Surrogate-model predictions

- tetragonal Sn (110)/hexagonal CaIn₂P₂ (0001) junction: surrogate r2SCAN+rVV10 (remark: this method failed a lab check: work of separation) W_sep 1.5 J/m²
- hexagonal Mg (101̄0)/monoclinic ZnV₂O₆ (101̄) junction: surrogate r2SCAN+rVV10 (remark: this method failed a lab check: work of separation) W_sep 2.3 J/m²
- Cmcm BaZnOS(110) on Pmmn CrSBr(001): surrogate r2SCAN+rVV10 W_sep 0.3 J/m²
- rhombohedral RbSmS₂ (101̄4)/α-Mg₃Sb₂ (101̄1) junction: surrogate r2SCAN+rVV10 W_sep 0.7 J/m²
- tetragonal Hf₅Te₄ (100)/cubic PdCu₃ (100) junction: surrogate r2SCAN+rVV10 W_sep 1.7 J/m²
- R-3m AgScO2(01-12) on I4/mmm Ba2SnO4(001): surrogate r2SCAN+rVV10 W_sep 0.7 J/m²
- hexagonal SrPd₅ (0001)/rhombohedral Y₂C (0001) junction: surrogate r2SCAN+rVV10 W_sep 3.9 J/m²
- Al3Sc(111) on ZrN(001) (rock salt structure): surrogate r2SCAN+rVV10 (remark: this method has passed no lab check, and failed one on pairs that react) W_sep 1.8 J/m²
- cubic Ir₃Ge₇ (100)/C15 ZrW₂ (100) junction: surrogate r2SCAN+rVV10 W_sep 4.1 J/m²
- trigonal Ni₂In₃ (011̄1)/cubic ScAuSn (100) junction: surrogate r2SCAN+rVV10 (remark: this method failed a lab check: work of separation) W_sep 2 J/m²
- hexagonal LaCu₂ (101̄1)/TiO₂ (112) [I4₁/amd] junction: surrogate r2SCAN+rVV10 (remark: this method failed a lab check: work of separation) W_sep 1.3 J/m²
- cubic MgAu (110)/bcc Ta (100) junction: surrogate r2SCAN+rVV10 W_sep 2.9 J/m²
- Pa-3 PtP2(100) on I-42d MgGeAs2(100): surrogate r2SCAN+rVV10 W_sep 1.5 J/m²
- CsCl-type YbIn (111)/rhombohedral Bi₂Se₃ (0001) junction: surrogate r2SCAN+rVV10 (remark: this method failed a lab check: work of separation) W_sep 1 J/m²
- Pm-3m VIr3(100) on P63/mcm Ta5N6(0001): surrogate r2SCAN+rVV10 W_sep 3.5 J/m²
- Pnnm PtGe2(101) on R-3m AgScO2(01-12): surrogate r2SCAN+rVV10 (remark: this method failed a lab check: work of separation) W_sep 1.1 J/m²